These calculated values have been blurred a little, so none is exact

| compound | system | functional | remark | result |
|---|---|---|---|---|
| m-HfO2 | N interstitial adjacent to Ti on the Hf sublattice | approximate HSE06 | Ti_Hf–N_i can rearrange into a lower defect; N_i can rearrange into a lower defect | complex binding energy, Ti_Hf(0) + N_i(+1) → Ti_Hf–N_i(+1) 0.39 eV |
| SiC | Ga interstitial carrying total charge +3, 3C | approximate r2SCAN | - | migration enthalpy (in all three dimensions) 2.93 eV |